formula & symmetry & system & functional & remark & ionization potential [eV] \\
\hline
LuKFr$_2$Cl$_6$(1 1 1) slab & Fm-3m, cubic & - & ML-r²SCAN+rVV10 & - & 5.63 \\
GeTi$_2$N$_4$(10-11) slab & R-3, rhombohedral & - & ML-r²SCAN & - & 5.47 \\
ScAlO3 & Cmc21 & (310) surface & ML-r²SCAN & - & 6.63 \\
SnMgTe$_2$(1 0 1) slab & I-42d, tetragonal & - & ML-r²SCAN+rVV10 & - & 4.94 \\
Dy2GeO5 & C2/c & (71-1) surface & ML-r²SCAN+rVV10 & 4f levels left out & 6.73 \\
NiGe$_4$O$_5$(10-10) slab & P3$_2$, trigonal & - & ML-r²SCAN+U & - & 5.49 \\
PbPt$_2$O$_6$(2 0 1) slab & C2/m, monoclinic & - & ML-r²SCAN & - & 6.63 \\
Hg2GeTe4 & I-42m & (103) surface & ML-r²SCAN+rVV10 & - & 5.24 \\
SnNiBaSe$_2$S$_2$(1 1 0) slab & P4/nbm, tetragonal & - & ML-r²SCAN & - & 4.66 \\
MgLi$_2$I$_4$(1 0 0) slab & C2/m, monoclinic & - & ML-r²SCAN+rVV10 & - & 6.74 \\
Bi$_2$OSe$_2$(1 0 1) slab & C2/m, monoclinic & - & ML-r²SCAN+D4 & - & 5.21 \\
AlNb$_2$LiSi$_4$O$_{15}$(0 1 1) slab & Immm, orthorhombic & - & ML-r²SCAN & - & 7.35 \\
C8H12N2S4 & P21/c & (100) surface & ML-r²SCAN & - & 4.95 \\
NaAsTeO$_6$(0001) slab & P312, trigonal & - & ML-r²SCAN & - & 6.54 \\
Na4(BH4)(OH2)3 & P21 & (011) surface & ML-r²SCAN & - & 4.48 \\
CdK$_4$SeS$_2$(1 0 0) slab & P-1, triclinic & - & ML-r²SCAN & - & 3.46 \\
WLu$_6$O$_{12}$(01-12) slab & R-3, rhombohedral & - & ML-r²SCAN & - & 5.45 \\
strontium metaniobate (SrNb$_2$O$_6$) & P4/mmm, tetragonal & (1 0 2) surface & ML-r²SCAN & - & 6.61 \\
Ra2SrO3 & P-3m1 & (01-11) surface & ML-r²SCAN & - & 3.06 \\
InRa$_3$Si$_3$AsO$_{12}$(0 1 0) slab & Pnma, orthorhombic & - & ML-r²SCAN+rVV10 & - & 4.95 \\
Sr3(PO4)2 & P-1 & (001) surface & ML-r²SCAN & - & 5.37 \\
cadmium aluminum selenide (CdAl$_2$Se$_4$) & P-3m1, trigonal & (0001) surface & ML-r²SCAN+rVV10 & - & 4.94 \\
VAsO$_4$F(0 1 1) slab & P2/c, monoclinic & - & ML-r²SCAN+U+rVV10 & - & 7.61 \\
ZrW2O8 & P2/c & (010) surface & ML-r²SCAN & - & 9.05 \\
MnS$_3$(1 0 -1) slab & P2$_1$/m, monoclinic & - & ML-r²SCAN+rVV10 & - & 5.11 \\
LaAlTe2 & P21/m & (011) surface & ML-r²SCAN+rVV10 & - & 4.30 \\
Ti2SnO6 & P-421m & (102) surface & ML-r²SCAN & - & 7.74 \\
RhMgAgF$_6$(0001) slab & P-31c, trigonal & - & ML-r²SCAN & - & 5.93 \\
W$_2$AgV$_9$Y$_7$O$_{38}$(1 1 0) slab & P2$_1$/c, monoclinic & - & ML-r²SCAN & - & 4.76 \\
WTe$_7$O$_{24}$(01-12) slab & R-3, rhombohedral & - & ML-r²SCAN & - & 7.57 \\
BiLaSbO$_6$(1 1 0) slab & C2/c, monoclinic & - & ML-r²SCAN & - & 5.79 \\
FeN & P6cc & (10-10) surface & ML-r²SCAN & - & 4.60 \\